Machine-learning estimates, not calculations

Q: What does surrogate r²SCAN+rVV10 give for cubic La(100)/tetragonal MgF2(100) (remark: this method failed a lab check: work of separation)?
A: The work of separation (WoS) is 0.64 J/m2.

Q: What does surrogate r²SCAN+rVV10 give for cubic Pd3Sn(100)/tetragonal Sr2ZnN2(001) (remark: this method failed a lab check: work of separation)?
A: The work of separation (WoS) is 1.54 J/m2.

Q: What does surrogate r²SCAN+rVV10 give for cubic TiIr3(110)/cubic BaMoO3(100)?
A: The work of separation (WoS) is 3.11 J/m2.

Q: What does surrogate r²SCAN+rVV10 give for fcc Ag(100)/rhombohedral MgCN2(11-20) (remark: this method failed a lab check: work of separation)?
A: The work of separation (WoS) is 0.63 J/m2.

Task: estimate the surrogate r²SCAN+rVV10 result for orthorhombic HfTe5(010)/tetragonal ZrH2(101).
Answer: work of separation (WoS) 0.7 J/m2

Q: What does surrogate r²SCAN+rVV10 give for pyrite-type CuS2(100)/cubic ScPd3(100)?
A: The work of separation (WoS) is 2.38 J/m2.

Q: What does surrogate r²SCAN+rVV10 give for P-421c Pd4S(001) on Fm-3m VN(100)?
A: The work of separation (WoS) is 2.22 J/m2.

Task: estimate the surrogate r²SCAN+rVV10 result for fcc Cu(100)/orthorhombic Sc2S3(001) (remark: this method failed a lab check: work of separation).
Answer: work of separation (WoS) 1.3 J/m2

Task: estimate the surrogate r²SCAN+rVV10 result for Pm-3m TbHg(111) on I4/mmm In(101).
Answer: work of separation (WoS) 2 J/m2

Task: estimate the surrogate r²SCAN+rVV10 result for cubic LaSe(100)/tetragonal TiAlN2(001) [rock salt (100)].
Answer: work of separation (WoS) 0.96 J/m2

Q: What does surrogate r²SCAN+rVV10 give for P63/mmc Tb(10-11) on Fm-3m DyH2(111)?
A: The work of separation (WoS) is 1.61 J/m2.

Task: estimate the surrogate r²SCAN+rVV10 result for bcc Ta(110)/L12 ThRh3(100).
Answer: work of separation (WoS) 5.69 J/m2

Q: What does surrogate r²SCAN+rVV10 give for cubic ScPt(111)/hexagonal Sc5Ge3(0001)?
A: The work of separation (WoS) is 3.48 J/m2.

Task: estimate the surrogate r²SCAN+rVV10 result for monoclinic NbAs2(20-1)/double perovskite Ca3WO6(10-1) (remark: this method failed a lab check: work of separation).
Answer: work of separation (WoS) 1.07 J/m2

Task: estimate the surrogate r²SCAN+rVV10 result for orthorhombic ScGe(010)/hexagonal VB2(10-11).
Answer: work of separation (WoS) 2.76 J/m2

Task: estimate the surrogate r²SCAN+rVV10 result for Pnma Co2Si(001) on Im-3m V(111).
Answer: work of separation (WoS) 5.63 J/m2

Task: estimate the surrogate r²SCAN+rVV10 result for rock-salt NaH(100)/monoclinic MgWO4(110).
Answer: work of separation (WoS) 0.55 J/m2

Task: estimate the surrogate r²SCAN+rVV10 result for cubic YIr2(110)/hexagonal LaCu2(10-11).
Answer: work of separation (WoS) 3.28 J/m2

Task: estimate the surrogate r²SCAN+rVV10 result for cubic C(100)/tetragonal BaSe3(001).
Answer: work of separation (WoS) 0.89 J/m2

Q: What does surrogate r²SCAN+rVV10 give for C2/m Sc2Si2O7(110) on Fm-3m CeO2(111)?
A: The work of separation (WoS) is 1.48 J/m2.

Task: estimate the surrogate r²SCAN+rVV10 result for L21 Co2FeAl(111)/rock-salt TbAs(100).
Answer: work of separation (WoS) 2.75 J/m2

Task: estimate the surrogate r²SCAN+rVV10 result for rutile-structured GeO2(110) covered by Pt3Sn(111) (remark: this method failed a lab check: a work of adhesion's change between two substrates).
Answer: interfacial cleavage energy 0.86 J/m2

Task: estimate the surrogate r²SCAN+rVV10 result for rock-salt NaH(100)/orthorhombic Ag2SiO3(010).
Answer: work of separation (WoS) 1.35 J/m2

Q: What does surrogate r²SCAN+rVV10 give for Cmcm ScSi(010) on C2/m Ga2O3(100) (remark: this method failed a lab check: work of separation)?
A: The work of separation (WoS) is 1.25 J/m2.

Task: estimate the surrogate r²SCAN+rVV10 result for cubic ThN(100)/orthorhombic ZrSi(111).
Answer: work of separation (WoS) 1.76 J/m2

Task: estimate the surrogate r²SCAN+rVV10 result for P42/nmc Nb4O5(201) on P63/mmc Zr2InN(0001).
Answer: work of separation (WoS) 3.55 J/m2

Task: estimate the surrogate r²SCAN+rVV10 result for B2 TiRe(111)/cubic TiRu(111).
Answer: work of separation (WoS) 7.26 J/m2

Task: estimate the surrogate r²SCAN+rVV10 result for rhombohedral ZnGeO3(0001)/rhombohedral MgPdF6(0001).
Answer: work of separation (WoS) 1.24 J/m2

Q: What does surrogate r²SCAN+rVV10 give for Pm-3m HfRu(110) on Fm-3m Pb(100)?
A: The work of separation (WoS) is 2.1 J/m2.

Q: What does surrogate r²SCAN+rVV10 give for tetragonal Ta2B(101)/cubic LuS(100)?
A: The work of separation (WoS) is 2.91 J/m2.

Task: estimate the surrogate r²SCAN+rVV10 result for hexagonal ScB2(10-11)/cubic GaSb(111)A (remark: this method failed a lab check: work of separation).
Answer: work of separation (WoS) 1.72 J/m2

Q: What does surrogate r²SCAN+rVV10 give for hexagonal MgB2(10-11)/rutile RuO2(110)?
A: The work of separation (WoS) is 3.09 J/m2.